Estimated by a model fitted to DFT

{"formula": "tetragonal Ba2CaWO6(110) covered by hexagonal MoTe2(0001)", "xc": "ML-estimated r2SCAN+rVV10", "work of separation [J m-2]": 0.39}
{"formula": "Au(001) on top of rutile-structured TiO2(101)", "xc": "ML-estimated r2SCAN+rVV10", "remark": "this method failed a lab check: a work of adhesion's change between two substrates", "work of separation [J m-2]": 0.68}
{"formula": "Fm-3m Pd(100) on Pa-3 MgTe2(100)", "xc": "ML-estimated r2SCAN+rVV10", "remark": "this method failed a lab check: work of separation", "work of separation [J m-2]": 2.08}
{"formula": "orthorhombic IrGe(011) covered by hexagonal TiB2(0001)", "xc": "ML-estimated r2SCAN+rVV10", "work of separation [J m-2]": 4.66}
{"formula": "cubic InP(111)A covered by hexagonal TaSi2(0001)", "xc": "ML-estimated r2SCAN+rVV10", "remark": "this method failed a lab check: work of separation", "work of separation [J m-2]": 1.91}
{"formula": "hexagonal MoC(11-20) covered by fcc Th(110)", "xc": "ML-estimated r2SCAN+rVV10", "work of separation [J m-2]": 4.18}
{"formula": "rhombohedral GeSb2Te4(0001) covered by fcc Au(111)", "xc": "ML-estimated r2SCAN+rVV10", "remark": "this method failed a lab check: work of separation", "work of separation [J m-2]": 0.73}
{"formula": "Fm-3m Pt(100) on P-3m1 Co2AlSi2(11-20)", "xc": "ML-estimated r2SCAN+rVV10", "work of separation [J m-2]": 4.64}
{"formula": "P63/mmc WB2(10-12) on Pnnm CuSe2(001)", "xc": "ML-estimated r2SCAN+rVV10", "work of separation [J m-2]": 2.51}
{"formula": "I4/mmm Ba2SnO4(001) on Pnma LaInO3(001)", "xc": "ML-estimated r2SCAN+rVV10", "work of separation [J m-2]": 0.8}
{"formula": "chalcopyrite CuAlTe2(110) covered by sulvanite-type Cu3TaTe4(110)", "xc": "ML-estimated r2SCAN+rVV10", "work of separation [J m-2]": 0.57}
{"formula": "monoclinic Pt6Si5(001) covered by tetragonal Mo3B2(100)", "xc": "ML-estimated r2SCAN+rVV10", "work of separation [J m-2]": 3.98}
{"formula": "P-6m2 WN(10-10) on Pmmm KAuO2(011)", "xc": "ML-estimated r2SCAN+rVV10", "remark": "this method failed a lab check: work of separation", "work of separation [J m-2]": 0.95}
{"formula": "monoclinic LaNbO4(010) covered by cubic LaCd(110)", "xc": "ML-estimated r2SCAN+rVV10", "remark": "this method failed a lab check: work of separation", "work of separation [J m-2]": 1.04}
{"formula": "Fd-3m NdMg2(111) on P-31c Ti6O(0001)", "xc": "ML-estimated r2SCAN+rVV10", "work of separation [J m-2]": 2.81}
{"formula": "Pnma PdSi(011) on Fd-3m ZrMo2(100)", "xc": "ML-estimated r2SCAN+rVV10", "work of separation [J m-2]": 4.36}
{"formula": "Pnma SrTa2O6(100) on P21/c SrNb2O6(010)", "xc": "ML-estimated r2SCAN+rVV10", "work of separation [J m-2]": 1.89}
{"formula": "Im-3m Ta(110) on P63/mmc LaSeF(0001)", "xc": "ML-estimated r2SCAN+rVV10", "remark": "this method failed a lab check: work of separation", "work of separation [J m-2]": 1.05}
{"formula": "tetragonal AgGaS2(103) covered by tetragonal TaO2(100)", "xc": "ML-estimated r2SCAN+rVV10", "remark": "this method failed a lab check: work of separation", "work of separation [J m-2]": 0.97}
{"formula": "Fm-3m NbN(100) on P-3m1 Ag2F(10-10)", "xc": "ML-estimated r2SCAN+rVV10", "work of separation [J m-2]": 2.03}
{"formula": "K(110) on Sc2Si2O7(110) (thortveitite structure)", "xc": "ML-estimated r2SCAN+rVV10", "remark": "this method failed a lab check: a work of adhesion's change between two substrates", "work of separation [J m-2]": 0.51}
{"formula": "trigonal Pr2O2S(0001) covered by monoclinic TaSe3(001)", "xc": "ML-estimated r2SCAN+rVV10", "remark": "this method failed a lab check: work of separation", "work of separation [J m-2]": 0.66}
{"formula": "rhombohedral SmSI(0001) covered by hexagonal BeO(0001)A", "xc": "ML-estimated r2SCAN+rVV10", "work of separation [J m-2]": 0.26}
{"formula": "hexagonal Nb2AlC(0001) covered by cubic ZrB12(100)", "xc": "ML-estimated r2SCAN+rVV10", "work of separation [J m-2]": 4.88}
{"formula": "P4/mmm CoPt(100) on R-3c Ni3C(01-12)", "xc": "ML-estimated r2SCAN+rVV10", "work of separation [J m-2]": 3.84}
{"formula": "orthorhombic KAs(001) covered by bcc Na(110)", "xc": "ML-estimated r2SCAN+rVV10", "remark": "this method failed a lab check: work of separation", "work of separation [J m-2]": 0.27}
{"formula": "hexagonal LaGa2(10-12) covered by NiAs-type RhTe(10-10)", "xc": "ML-estimated r2SCAN+rVV10", "work of separation [J m-2]": 1.63}
{"formula": "tetragonal Hf2Si(101) covered by cubic ZrRu(100)", "xc": "ML-estimated r2SCAN+rVV10", "work of separation [J m-2]": 5.07}
{"formula": "WC-type ZrTe(10-11) covered by tetragonal W5Si3(110)", "xc": "ML-estimated r2SCAN+rVV10", "work of separation [J m-2]": 2.9}
{"formula": "P63/mmc C(0001) on Fm-3m CaSe(100)", "xc": "ML-estimated r2SCAN+rVV10", "remark": "this method failed a lab check: work of separation", "work of separation [J m-2]": 0.24}
{"formula": "rhombohedral B6P(10-11) covered by CsCl-type TbZn(110)", "xc": "ML-estimated r2SCAN+rVV10", "remark": "this method failed a lab check: work of separation", "work of separation [J m-2]": 3.29}
{"formula": "orthorhombic Au2O3(110) covered by rhombohedral Ni3S2(10-11)", "xc": "ML-estimated r2SCAN+rVV10", "remark": "this method failed a lab check: work of separation", "work of separation [J m-2]": 2.33}